Approximate values from a learned model for materials that may not exist

Task: estimate the ML model of a dielectric-dependent hybrid with spin–orbit coupling result for the β-Al1.25Ga0.75O3/β-Al0.75In0.25GaO3 interface grown on β-Ga2O3(−201) (remark: this method failed a lab check).
Answer: valence-band edge of β-Al1.25Ga0.75O3 above that of β-Al0.75In0.25GaO3 -0.33 eV

Q: What does ML-r²SCAN with HSE06 band edges give for N on O's site in Cs5BiMo4O16 (C2/c) (remark: further charges may be stable)?
A: The (-1/0) level relative to the valence band maximum is 1.80 eV.